A fitted model's guesses for materials that may not exist (not calculations):

Task: estimate the ML-r2SCAN+rVV10 with HSE06 band edges result for orthorhombic YGe3(010) on top of monoclinic SrBi2O4(100) (remark: this method failed a lab check).
Answer: electron barrier height 0.15 eV

Task: estimate the ML-r2SCAN+rVV10 with HSE06 band edges result for orthorhombic niobium monoboride (010) on top of cubic indium oxide (110) (remark: this method failed a lab check).
Answer: electron barrier height -0.45 eV

Q: What does ML-r2SCAN+rVV10 with HSE06 band edges give for P6/mmm YB2(10-10) on C2/c Ta2O5(100) (remark: this method failed a lab check)?
A: The electron barrier height is 0.56 eV.

Task: estimate the ML-r2SCAN+rVV10 with HSE06 band edges result for cubic lithium(100) on top of cubic cadmium sulfide (100) (remark: this method failed a lab check).
Answer: electron barrier height -0.03 eV

Q: What does ML-r2SCAN+rVV10 with HSE06 band edges give for cubic nickel disilicide (111) on top of trigonal lanthanum oxyselenide (01-11) (remark: this method failed a lab check)?
A: The electron barrier height is 1.08 eV.

Task: estimate the ML-r2SCAN+rVV10 with HSE06 band edges result for trigonal ditantalum nitride (11-2-1) on top of tetragonal AlInAs2(001) [zincblende (100)] (remark: this method failed a lab check).
Answer: electron barrier height 0.61 eV

Q: What does ML-r2SCAN+rVV10 with HSE06 band edges give for cubic cobalt disilicide (111) on top of cubic gallium phosphide (110) (remark: this method failed a lab check)?
A: The electron barrier height is 1.09 eV.

Q: What does ML-r2SCAN+rVV10 with HSE06 band edges give for orthorhombic platinum monogermanide (011) on top of trigonal CaZn2P2(0001), fit 2 (remark: this method failed a lab check)?
A: The electron barrier height is 1.01 eV.

Task: estimate the ML-r2SCAN+rVV10 with HSE06 band edges result for Fm-3m TaC(100) on I222 Ag2BaSnS4(001) (remark: this method failed a lab check).
Answer: electron barrier height 0.34 eV

Task: estimate the ML-r2SCAN+rVV10 with HSE06 band edges result for Pnnm CuSe2(101) on Cmcm InBr(110) (remark: this method failed a lab check).
Answer: electron barrier height 1.35 eV

Q: What does ML-r2SCAN+rVV10 with HSE06 band edges give for cubic YIr2(100) on top of hexagonal gallium nitride (11-20) (remark: this method failed a lab check)?
A: The electron barrier height is 1.34 eV.

Q: What does ML-r2SCAN+rVV10 with HSE06 band edges give for cubic palladium(110) on top of cubic germanium telluride (100) (remark: this method failed a lab check)?
A: The electron barrier height is 0.43 eV.

Task: estimate the ML-r2SCAN+rVV10 with HSE06 band edges result for cubic gold(110) on top of monoclinic barium orthotitanate (10-1) (remark: this method failed a lab check).
Answer: electron barrier height 3.00 eV

Q: What does ML-r2SCAN+rVV10 with HSE06 band edges give for cubic scandium trialuminide (110) on top of cubic carbon(110), fit 3 (remark: this method failed a lab check)?
A: The electron barrier height is 4.23 eV.

Q: What does ML-r2SCAN+rVV10 with HSE06 band edges give for tetragonal iridium oxide (100) on top of cubic beryllium sulfide (111)A, fit 3 (remark: this method failed a lab check)?
A: The electron barrier height is 2.67 eV.

Task: estimate the ML-r2SCAN+rVV10 with HSE06 band edges result for Pm-3m TiIr3(100) on R3c BiAlO3(11-20) (remark: this method failed a lab check).
Answer: electron barrier height 1.05 eV

Q: What does ML-r2SCAN+rVV10 with HSE06 band edges give for cubic HfMo2(111) on top of tetragonal barium tungstate (001) (remark: this method failed a lab check)?
A: The electron barrier height is 1.29 eV.

Task: estimate the ML-r2SCAN+rVV10 with HSE06 band edges result for orthorhombic chromium monoboride (010) on top of tetragonal silver gallium sulfide (101) (remark: this method failed a lab check).
Answer: electron barrier height 0.90 eV

Q: What does ML-r2SCAN+rVV10 with HSE06 band edges give for cubic Ti3AlN(110) on top of hexagonal thallium indium disulfide (0001) (remark: this method failed a lab check)?
A: The electron barrier height is -0.23 eV.

Task: estimate the ML-r2SCAN+rVV10 with HSE06 band edges result for P63/mmc Zr3Al3C5(0001) on P-3m1 TiS2(0001) (remark: this method failed a lab check).
Answer: electron barrier height 0.25 eV

Q: What does ML-r2SCAN+rVV10 with HSE06 band edges give for Pm-3m PdCu3(100) on P63/mmc BaAgP(10-10) (remark: this method failed a lab check)?
A: The electron barrier height is 0.69 eV.

Task: estimate the ML-r2SCAN+rVV10 with HSE06 band edges result for P-31m Ta2N(11-2-1) on P21/m ZrS3(001) (remark: this method failed a lab check).
Answer: electron barrier height 0.10 eV

Task: estimate the ML-r2SCAN+rVV10 with HSE06 band edges result for hexagonal vanadium aluminum carbide (0001) on top of 4H silicon carbide (10-10) (remark: this method failed a lab check).
Answer: electron barrier height 1.61 eV

Q: What does ML-r2SCAN+rVV10 with HSE06 band edges give for cubic YMg(100) on top of cubic sodium selenide (110), fit 2 (remark: this method failed a lab check)?
A: The electron barrier height is 0.10 eV.